Estimates from a network trained on simulations.

crystal & space group & theory & predicted minimum direct band gap [eV] \\
\hline
Ga$_2$Sr$_5$P$_6$ & Pbam & ML-r2SCAN+rVV10 & 0.6 \\
MnRbF$_5$ & R3 & ML-r2SCAN+U & 3.3 \\
Ga$_2$BaSe$_3$S & Ama2 & ML-r2SCANh & 3.3 \\
CdAg$_2$SiTe$_4$ & I$\bar{4}$2m & ML-hybrid DFT (HSE06) & 1.1 \\
UHgAgCl$_6$ & P$\bar{3}$1c & ML-r2SCAN+U & 0.8 \\
MgZn$_2$As$_2$O$_8$ & P2$_1$/c & ML-hybrid DFT (HSE06) & 4.8 \\
RbTaWN4 & P21 & ML-DFT (r2SCAN) & 2.4 \\
HfRb$_2$Cl$_6$ & Fm$\bar{3}$m & ML-HSEsol & 5.5 \\